README: all listed values are machine-learned estimates of what the stated method would give and should not be cited as calculations or measurements. Some random noise has been added.

The complex binding energy (neutral pair from neutral constituents, energy released on pairing) that ML-hybrid DFT (HSE06) assigns to the Cuᵢ-Sb_Sn complex in rutile SnO₂ is -0.14 eV.
The predicted pair binding energy for neutral pair from neutral constituents (> 0 is attractive) for the boron–boron complex (B_i–B_Sn) in cassiterite (SnO2), using ML-hybrid DFT (HSE06), is 5.1 eV.
If ML-hybrid DFT (HSE06) is used for a vacancy of Al next to interstitial Al in zinc-blende AlAs (F-43m), the resulting binding energy (neutral defects, isolated defects minus complex) is 5.65 eV.
The pair binding energy (energy of the isolated neutral defects minus that of the neutral pair) that ML-hybrid DFT (HSE06) assigns to the Sc adatom adjacent to an extra S atom on the monolayer in 1L MoS2 is 3.58 eV.
ML-hybrid DFT (HSE06) | 1L MoSe2 in which the Se vacancy has captured a single C adatom (remark: all defects neutral) | pair binding energy | 3.28 eV
Result for C on Hf's site next to Nb on Hf's site in monoclinic HfO2 (P21/c), ML-hybrid DFT (HSE06) level, binding energy (positive if they attract) (between neutral defects): 1.05 eV.
Q: What is the ML-hybrid DFT (HSE06) Eb for neutral pair from neutral constituents (positive if bound) for S on O's site next to interstitial Pd in α-quartz SiO2 (P3221)? A: 0.8 eV.
The table lists the ML-hybrid DFT (HSE06) E$_{b}$ for neutral pair from neutral constituents (positive = bound) for Zr in an interstitial position paired with an In-for-Al substitution in alpha-aluminium oxide (R-3c) as about 0.97 eV.
For the V(O)–Au(Zn) center in wurtzite zinc monoxide (P6_3mc), we find the ML-hybrid DFT (HSE06) binding energy (positive if they attract) (between neutral defects) to be 3.6 eV.
Estimated binding energy (positive if they attract) (between neutral defects) for Br_N-Pd_i in β-Si3N4 (No. 176) (ML-hybrid DFT (HSE06)): about 0.47 eV.
The predicted E_bind (positive means attraction) for neutral defects for the Bi(C)–Zr(i) center in zincblende SiC, using ML-hybrid DFT (HSE06), is 0.42 eV.
Applied to the complex formed by nitrogen-site sulfur and silicon-site sodium (S_N–Na_Si) in β-Si3N4 (P63/m, #176), ML-hybrid DFT (HSE06) gives the binding energy Eb (neutral pair from neutral constituents, isolated defects minus complex) as 7.0 eV.
ML-hybrid DFT (HSE06) binding energy (neutral pair relative to its separate neutral parts, positive if bound) for the nearest-neighbour configuration of one S atom in place of a host Mo atom and one Ni atom adsorbed on the sheet in 1L MoTe2: 2.5 eV.
Here the binding energy (positive if they attract) (between neutral defects) for the Cu-Pt pair (Cu_{i}–Pt_{i}) in zinc-blende ZnSe (F-43m, #216) is given by ML-hybrid DFT (HSE06) as about 1.20 eV.
Result for the Y(Ga)–Si(Ga) complex in cubic GaAs, ML-hybrid DFT (HSE06) level, association energy (neutral pair from neutral constituents, energy released on pairing): 0.1 eV.
Q: What is the ML-hybrid DFT (HSE06) pairing energy for neutral defects (positive = bound) for a carbon–barium defect pair ($\mathrm{C_{i}}$–$\mathrm{Ba_{Ca}}$) in fluorite CaF$_{2}$? A: about 1.3 eV.
